Predictions of a model fitted to DFT

formula & functional & remark & WF_eff [eV] \\
\hline
Re3Pb on amorphous ZrO2 with 4.5 O/nm² between them & ML-r2SCAN & a learned potential made the glass; this method failed a lab check & 4.75 \\
crystalline NbYC2 on a HfSiO4 substrate & ML-r2SCAN & a learned potential made the glass; this method failed a lab check & 3.94 \\
MnPb on a SiO2 substrate & ML-r2SCAN & a learned potential made the glass; this method failed a lab check & 4.10 \\
AuY on a SiO2 substrate & ML-r2SCAN & a learned potential made the glass; this method failed a lab check & 3.32 \\